Predictions of a model fitted to DFT for known or invented materials (not simulated directly)

## ScInSb₄Pd₁₆ (No. 71)
ML-r2SCAN results
plasma frequency: 3.4 eV

## olivine-type MnMgGeO₄(011)
ML-r2SCAN+U+rVV10 results
surface energy: 1.3 J/m²